Estimated by a model fitted to DFT

At the ML-predicted HSE06 level, Li on Ga's site next to Na on Ga's site in wurtzite GaN [P63mc] shows a binding energy evaluated at the conduction band's bottom of -1.87 eV.

According to surrogate HSE06, Si on the Al site beside substitutional Cd on the Al sublattice in α-Al2O3 (remark: shallow levels aren't counted) has a ε(-2/-4) above the valence band maximum of 8.07 eV.

According to surrogate HSE06, the Ge-on-Al substitution in the first coordination shell of Sr at a site normally held by Al in wurtzite AlN has a fixed-charge binding energy (q = +2) of -0.14 eV.

At the ML-predicted HSE06 level, S replacing an O atom beside Hf substituting for Y in cubic Y2O3 shows a reaction energy gain for Hf_Y(+1) + S_O(+2) → Hf_Y–S_O(+3) of -0.28 eV.